Surrogate-model predictions

crystal	case	method	remark	-4/-5 thermodynamic level (from VBM) [eV]
β-Ga2O3	substitutional Li on the Ga site in the first coordination shell of a vacancy left by a missing Ga atom	ML-estimated HSE06	shallow levels aren't counted	3.01